ML-r²SCAN gives a neutral oxygen vacancy in MnYO4 in #13 (μ_O at the O-rich limit) a defect formation enthalpy ΔHf of 1.00 eV.
ML-r2SCAN+U gives a neutral O vacancy in GeAs2O7 in P21 (O-rich) a defect formation enthalpy ΔHf of 2.06 eV.
ML-r²SCAN gives a neutral phosphorus vacancy in Ce4GaC2P in #187 (μ_P at the P-rich limit) a defect formation enthalpy ΔHf of 2.91 eV.
ML-r²SCAN gives a neutral tin vacancy in Hf6Rh7Sn16 in #225 (μ_Sn at the Sn-rich limit) a defect formation enthalpy ΔHf of 0.24 eV.
ML-r²SCAN gives a neutral Sr vacancy in Sr2Ga in Cmcm (Sr-rich) a defect formation enthalpy ΔHf of 1.24 eV.
ML-r²SCAN gives a neutral potassium vacancy in potassium hexafluoropalladate(IV) in #164 (μ_K at the K-rich limit) a defect formation enthalpy ΔHf of 7.35 eV.
ML-r²SCAN predicts that a neutral Si vacancy in Ni2Si in Pnma (Si-rich) has a defect formation enthalpy ΔHf of 2.15 eV.
ML-r2SCAN+rVV10 predicts that a neutral selenium vacancy in Sb2P3Se2 in #166 (μ_Se at the Se-rich limit) has a defect formation enthalpy ΔHf of 0.93 eV.
ML-r²SCAN gives a neutral Cs vacancy in Cs2Sn2Te3 in I213 (Cs-rich) a defect formation enthalpy ΔHf of 2.90 eV.
ML-r2SCAN+rVV10 gives a neutral cesium vacancy in cesium astatide in #221 (μ_Cs at the Cs-rich limit) a defect formation enthalpy ΔHf of 4.28 eV.
ML-r²SCAN predicts that a neutral calcium vacancy in BaCaSi in #62 (μ_Ca at the Ca-rich limit) has a defect formation enthalpy ΔHf of 2.41 eV.
ML-r²SCAN gives a neutral nitrogen vacancy in NaCa2ReN4 in #31 (μ_N at the N-rich limit) a defect formation enthalpy ΔHf of 3.16 eV.
ML-r²SCAN gives a neutral O vacancy in MgCrTeO6 in P312 (O-rich) a defect formation enthalpy ΔHf of 2.35 eV.
ML-r²SCAN predicts that a neutral hafnium vacancy in HfZrSi in #46 (μ_Hf at the Hf-rich limit) has a defect formation enthalpy ΔHf of 3.90 eV.
ML-r2SCAN+U gives a neutral titanium vacancy in FeTiSbO6 in #102 (μ_Ti at the Ti-rich limit) a defect formation enthalpy ΔHf of 15.03 eV.
ML-r2SCANh predicts that a neutral sulfur vacancy in Na3Te2As2S2 in #166 (μ_S at the S-rich limit) has a defect formation enthalpy ΔHf of 1.77 eV.